Surrogate-model predictions

ML-estimated r²SCAN+rVV10 run on hexagonal close-packed Os (0001) on top of orthorhombic Sr2PdO3 (001) (remark: this method failed a lab check: work of separation) finished: separation work = 0.91 J m-2
ML-estimated r²SCAN+rVV10 run on Im-3m V(110) on Pnma LaYO3(001) (remark: this method failed a lab check: work of separation) finished: separation work = 2.47 J m-2
ML-estimated r²SCAN+rVV10 run on monoclinic Ta6S (10-1) on top of body-centered cubic V (110) finished: separation work = 4.36 J m-2
ML-estimated r²SCAN+rVV10 run on cubic HoTe (100) on top of B2 PrHg (100) finished: separation work = 1.41 J m-2
ML-estimated r²SCAN+rVV10 run on I41/amd Sn(110) on Pm-3m SrMg(100) finished: separation work = 1.84 J m-2
ML-estimated r²SCAN+rVV10 run on cubic BaO (100) on top of orthorhombic OsP2 (101) finished: separation work = 0.82 J m-2
ML-estimated r²SCAN+rVV10 run on orthorhombic BaCu2S2 (100) on top of rhombohedral Al6Ge5 (10-11) finished: separation work = 1.64 J m-2
ML-estimated r²SCAN+rVV10 run on cubic MgS (100) on top of zinc-blende BN (100) finished: separation work = 2.16 J m-2